Estimated by a model fitted to DFT

Crystal  Space group  Case  Method  Result
Sc2O3  -  +2 state of the interstitial Fe atom, bixbyite  ML-r2SCAN  rate-limiting migration barrier 1.49 eV
ZnO  P63mc  Al atom at an interstitial site, q = +1, wurtzite  ML-estimated r2SCAN  migration barrier 1.11 eV
zinc-blende BAs  -  mobile interstitial Ge in the 0 charge state  surrogate HSE06  kinetic barrier to long-range diffusion 1.42 eV
fluorite-type CoSi2  -  Cl on the Si site paired with a Si vacancy  ML-predicted r2SCAN  kinetic barrier to long-range diffusion 2.02 eV
HfZrO4  Pc  diffusing Mn interstitials in the 0 charge state, ordered ferroelectric  ML-r2SCAN  rate-limiting migration barrier 1.86 eV
rock-salt TaC  -  Al_C with a neighbouring V_C  ML-estimated r2SCAN  diffusion barrier 4.42 eV
ZrO2  P21/c  Cr interstitial [+2], monoclinic  estimated HSE06  migration barrier 2.67 eV
InGaAs2  P-4m2  diffusing B interstitials in the -1 charge state, ordered zinc-blende  ML-predicted r2SCAN  diffusion barrier 1.02 eV
GeO2  P42/mnm  interstitially diffusing Fe carrying total charge 0, rutile  surrogate HSE06  kinetic barrier to long-range diffusion 0.34 eV
bixbyite In2O3  -  interstitial C atoms carrying total charge -2  ML-estimated HSE06  migration barrier 1.96 eV
Ga2O3  C2/m  migration of interstitial B, β-phase, charge -1  estimated r2SCAN  kinetic barrier to long-range diffusion 1.7 eV
ZnS  -  Pt interstitial, q = +2, zinc-blende  estimated r2SCAN  rate-limiting migration barrier 0.83 eV
YOF  -  vacancy-mediated Ba_Y (V_Y partner) [-4], rhombohedral  ML-predicted r2SCAN  long-range migration barrier 3 eV
SiC  P63mc  As_Si + V_Si complex [0], 4H  ML-r2SCAN  activation energy for migration 4.61 eV
Al2O3  -  +4 state of C_i, θ-phase  estimated HSE06  activation energy for migration 1.58 eV
CaF2  -  diffusing Ga interstitials in charge state +1, fluorite-type  estimated r2SCAN  energy barrier for diffusion (excluding formation) 1.25 eV
rhombohedral LaAlO3  -  N interstitial in the +3 charge state  surrogate r2SCAN  activation energy for migration 0.95 eV
zinc-blende ZnSe  -  C in interstitial configuration in the -2 charge state  estimated HSE06  migration enthalpy 1.2 eV
Si  -  -2 state of Sb_Si + V_Si complex, diamond-cubic  ML-predicted HSE06  activation energy for migration 1.32 eV
zinc-blende ZnTe  -  C_Te–V_Te pair, q = 0  surrogate r2SCAN  diffusion barrier 1.82 eV
Ta  -  diffusing F interstitials, bcc  estimated r2SCAN  hopping barrier for long-range diffusion 0.76 eV
WC-type TaN  -  vacancy-mediated In_N (V_N partner)  ML-predicted r2SCAN  long-range migration barrier 5.17 eV
zinc-blende CdTe  -  interstitial Ti atoms [+1]  surrogate HSE06  migration barrier 1.06 eV
fluorite-type NiSi2  -  vacancy-assisted Ti on Si sites (with V_Si)  surrogate r2SCAN  migration barrier 1.78 eV